# A fitted model's guesses for materials that may not exist (not simulated directly)

F-43m AlSb(110) on R-3m KTbS2(10-14) by ML-r2SCAN+rVV10 → shortest distance across 2.34 Å
Fm-3m CaF2(110) on P63/mmc LaSeF(10-10) by ML-r2SCAN+rVV10 → shortest distance across 2.28 Å
R-3m NaYS2(10-14) on F-43m ZnS(110) by ML-r2SCAN+rVV10 → shortest distance across 2.43 Å
Fm-3m Ir(100) on C2/m TaSb2(001), fit 4 by ML-r2SCAN+rVV10 → shortest distance across 2.56 Å
cubic CoSi(100) covered by cubic LaZn(110) by ML-r2SCAN+rVV10 → shortest distance across 2.38 Å
orthorhombic Rb2S3(010) covered by hexagonal CdS(10-10) by ML-r2SCAN+rVV10 → shortest distance across 2.59 Å
P63/mmc Dy(0001) on P42/mnm SnO2(100) by ML-r2SCAN+rVV10 → shortest distance across 2.09 Å
tetragonal SnO2(100) covered by cubic NaBr(100) by ML-r2SCAN+rVV10 → shortest distance across 2.33 Å
cubic ZnS(110) covered by body-centered cubic W(100) by ML-r2SCAN+rVV10 → shortest distance across 2.41 Å
hexagonal ZnO(0001)B covered by cubic BaSnO3(100), fit 2 by ML-r2SCAN+rVV10 → shortest distance across 2.00 Å
trigonal SrSb2O6(11-20) covered by hexagonal LaZn5(11-21) by ML-r2SCAN+rVV10 → shortest distance across 1.98 Å
I41/a CaWO4(001) on I-42m Ag2BaGeS4(001) by ML-r2SCAN+rVV10 → shortest distance across 2.64 Å
cubic Li2Se(110) covered by tetragonal BaTiO3(110) by ML-r2SCAN+rVV10 → shortest distance across 1.91 Å
trigonal BaMg2Sb2(0001) covered by cubic LiBr(100) by ML-r2SCAN+rVV10 → shortest distance across 2.72 Å
orthorhombic GeS(100) covered by wurtz-stannite Cu2MgSiSe4(010) by ML-r2SCAN+rVV10 → shortest distance across 2.70 Å
tetragonal MgF2(110) covered by fcc Cu(100) by ML-r2SCAN+rVV10 → shortest distance across 2.20 Å
monoclinic MoO2(10-1) covered by cubic AlP(110), fit 2 by ML-r2SCAN+rVV10 → shortest distance across 1.74 Å
tetragonal SnO2(110) covered by cubic KMgF3(110) by ML-r2SCAN+rVV10 → shortest distance across 2.03 Å
ReO3-type ScF3(110) covered by cubic RbCl(100), fit 2 by ML-r2SCAN+rVV10 → shortest distance across 2.49 Å
Fm-3m Al(100) on R-3m BaGeF6(10-10), fit 4 by ML-r2SCAN+rVV10 → shortest distance across 2.09 Å
cubic RuGe(100) covered by full-Heusler Co2FeGa(111) by ML-r2SCAN+rVV10 → shortest distance across 2.34 Å
monoclinic Ta2O5(110) covered by NaCl-type GdSb(100) by ML-r2SCAN+rVV10 → shortest distance across 2.29 Å
orthorhombic BaPdS2(110) covered by FeB-type ZrGe(001) by ML-r2SCAN+rVV10 → shortest distance across 2.47 Å
cubic HfO2(111) covered by tetragonal PdSe(100) by ML-r2SCAN+rVV10 → shortest distance across 2.14 Å